These calculated values have been blurred a little, so none is exact

- β-Ga2O3 (C2/m), complex formed by gallium-site aluminum and gallium-site zinc: approximate DFT-HSE06 binding energy (positive if they attract) (Al_Ga(0) + Zn_Ga(+1) → Al_Ga–Zn_Ga(+1)) -0.23 eV
- wurtzite ZnO (P6_3mc), complex formed by zinc-site indium and a zinc vacancy: approximate DFT-HSE06 binding energy (positive if they attract) (In_Zn(+1) + v_Zn(-2) → In_Zn–v_Zn(-1)) 1.35 eV